# Learned estimates of DFT results for known or invented materials (not first-principles results)

formula & space group & functional & birefringence in the long-wavelength limit \\
\hline
C$_{4}$H$_{14}$RaN & Pnma, #62 & ML-r2SCAN+rVV10 shifted to the HSE06 gap & 0.0095 \\
CsZr3Cr3O14 & I4/mmm & ML-r2SCAN shifted to the HSE06 gap & 0.053 \\
Rb$_{3}$NaCe$_{2}$Te$_{6}$ & C2/m, #12 & ML-r2SCAN+rVV10 shifted to the HSE06 gap & 0.264 \\
Be$_{2}$UO$_{2}$(PO$_{4}$)$_{2}$ & P$\bar{1}$, #2 & ML-r2SCAN shifted to the HSE06 gap & 0.063 \\
NaYPH & P4/nmm & ML-r2SCAN shifted to the HSE06 gap & 0.28 \\
Rb$_{7}$O$_{2}$ICl$_{2}$ & Imm2, #44 & ML-r2SCAN+rVV10 shifted to the HSE06 gap & 0.0188 \\
GaGeO$_{3}$ & C2/c, #15 & ML-r2SCAN shifted to the HSE06 gap & 0.053 \\
HgMn$_{5}$H$_{12}$ & C2/m, #12 & ML-r2SCAN+U+rVV10 shifted to the HSE06 gap & 0.32 \\
FrCu$_{2}$I$_{3}$ & Cmcm, #63 & ML-r2SCAN+rVV10 shifted to the HSE06 gap & 0.035 \\
RbNaRhCl$_{6}$ & P312, #149 & ML-r2SCAN+rVV10 shifted to the HSE06 gap & 0.098 \\
C$_{13}$H$_{10}$Cl$_{2}$Nd$_{3}$S & P$\bar{1}$, #2 & ML-r2SCAN+rVV10 shifted to the HSE06 gap & 0.242 \\
SrBi$_{6}$O$_{4}$(PO$_{4}$)$_{4}$ & P$\bar{1}$, #2 & ML-r2SCAN shifted to the HSE06 gap & 0.048 \\
Cu$_{2}$C$_{4}$N$_{2}$La$_{4}$SI$_{2}$ & P$\bar{1}$, #2 & ML-r2SCAN+rVV10 shifted to the HSE06 gap & 0.212 \\
CaSc$_{4}$GeO$_{9}$ & C2, #5 & ML-r2SCAN shifted to the HSE06 gap & 0.031 \\
CeCdPa2O8 & I-4m2 & ML-r2SCAN shifted to the HSE06 gap & 0.0096 \\
Rb$_{10}$Mg$_{2}$Np$_{6}$Cu$_{3}$Se$_{22}$ & Cc, #9 & ML-r2SCAN+rVV10 shifted to the HSE06 gap & 0.235 \\
K$_{14}$Na$_{21}$Ge$_{10}$Sb$_{25}$ & P$\bar{1}$, #2 & ML-r2SCAN+rVV10 shifted to the HSE06 gap & 0.232 \\
S$_{13}$H$_{13}$N$_{3}$O$_{2}$ & I4/mmm, #139 & ML-r2SCAN+rVV10 shifted to the HSE06 gap & 0.144 \\
SrAg4Pb3S4F4 & P-6m2 & ML-r2SCAN shifted to the HSE06 gap & 0.168 \\
Cs3AgMg2Cl8 & P-3m1 & ML-r2SCAN+rVV10 shifted to the HSE06 gap & 0.0150 \\
HgZnSe$_{2}$ & Cm, #8 & ML-r2SCAN+rVV10 shifted to the HSE06 gap & 0.070 \\
SrNaSF & P4/nmm, #129 & ML-r2SCAN shifted to the HSE06 gap & 0.036 \\
CsBi(CO$_{3}$)$_{2}$ & C2/c, #15 & ML-r2SCAN shifted to the HSE06 gap & 0.112 \\
KReO$_{4}$ & I4$_{1}$/amd, #141 & ML-r2SCAN shifted to the HSE06 gap & 0.0125 \\